Surrogate-model predictions

Hf0.5Zr0.5O2 in hafnia's polar orthorhombic form, with Hf and Zr in alternate (001) planes, Ba substituting for Hf next to Cd in place of one Zr atom by surrogate HSE06 (remark: shallow levels aren't counted) -> transition level above valence band (-2/-4) 2.11 eV